Surrogate-model predictions

estimated HSE06 gives an extra Fe atom between lattice sites next to the O vacancy in monoclinic HfO2 (P21/c) a reaction energy gain for v_O(+2) + Fe_i(+2) → v_O–Fe_i(+4) of -0.33 eV.
ML-HSE06 predicts that the N-on-C substitution with O on the Si sublattice as its nearest neighbour in 4H-SiC has a pair binding energy for a Fermi level at the valence band's top of -0.25 eV.